Machine-learning estimates, not calculations

Compound & Symmetry & Case & Method & Result \\
\hline
4H-SiC & P63mc & B on Si's site next to Bi on C's site & ML-predicted HSE06 hybrid DFT & binding energy (positive if they attract) (B_Si(-1) + Bi_C(+1) → B_Si–Bi_C(0)) 2.07 eV \\
bixbyite Y2O3 & - & vacancy-assisted diffusion of substitutional W on Y sites, q = 0 & ML-predicted r2SCAN meta-GGA & migration barrier 3.4 eV \\